an ML model of a learned potential gives glassy Se-Ge (22 at.% Ge, balance Se) a density of 3.93 g/cm³.

ML-hybrid DFT (HSE06) gives NiSc2C2 (Pnma) an estimated band gap of 0.00 eV.

ML-r2SCAN with hybrid band edges gives amorphous Sc2O3 on monolayer MoS2 (remark: a learned potential made the glass; this method failed a lab check) an electron barrier of 2.79 eV.

ML-DFT (r2SCAN) gives a dilute Al solute in In (I4/mmm) a heat of solution from its element of 0.55 eV.

ML-DFT (r2SCAN) predicts that AgCaSrP (F-43m) has an estimated band gap of 0.28 eV.

ML-DFT (r2SCAN) predicts that Ni13Fe3MgLiBa3 (P1) has an estimated band gap of 0.00 eV.

ML-r2SCAN+rVV10 gives B18H16S2 (P1) an estimated band gap of 4.14 eV.

ML-r2SCAN with HSE06 band edges predicts that WIr3/ZnO(000-1) (remark: this method failed a lab check) has an electron barrier of 0.17 eV.

ML-DFT (r2SCAN) gives a (0001)-oriented surface of TlBe2BO3F2 (R32) a surface energy of 0.21 J/m2.

ML-DFT (r2SCAN) predicts that glassy silicon magnesium tantalum oxide (Si0.62Mg0.22Ta0.16O1.86) (remark: a learned potential made the glass) has a static dielectric constant of 6.60.

ML-DFT (r2SCAN) gives a (1 1 3)-oriented surface of Al5AgCo4 (P4/mmm) a surface energy of 2.06 J/m2.

an ML model of a learned potential gives glassy Se-Si-Ge (29 at.% Si and 22 at.% Ge, balance Se) a density of 3.69 g/cm³.

ML-r2SCAN+rVV10 predicts that Zn3TeSe2 (Fdd2) has a mean lattice thermal conductivity with one isotope of each element at 300 K by the Boltzmann equation in r2SCAN of 10.5 W/(m K).

ML-r2SCAN+rVV10 gives Ba4GaCl4 (C2/m) an energy of formation of -2.09 eV/atom.

ML-hybrid DFT (HSE06) predicts that germanium incorporated on the silicon sublattice (GeSi) in thortveitite-type In2Si2O7 (remark: further charges may be stable) has a transition level above valence band (+1/0) of 0.71 eV.

ML-DFT (r2SCAN) predicts that IrTcZr2 (Fm-3m) has an estimated band gap of 0.00 eV.